These calculated values have been blurred a little, so none is exact

| compound | space group | case | functional | result |
|---|---|---|---|---|
| diamond cubic Si | - | B_Si substitution paired with a Mn interstitial | approximate HSE06 | binding energy of the +1 complex 1.05 eV |
| 3C-SiC | - | empty C lattice site paired with the C vacancy at nearest-neighbour distance | approximate HSE06 | ε(+4/+3) − E_V 0.29 eV |
| wurtzite GaN | P63mc | vacancy left by a missing N atom next to one P atom in place of a host N atom | approximate HSE06 | binding energy (positive if they attract) (between neutral defects) 0.76 eV |
| monoclinic ZrO2 | - | complex of substitutional Nb on the Zr sublattice and a Si_Zr substitution | approximate HSE06 | E_C − ε(0/-1) 0.84 eV |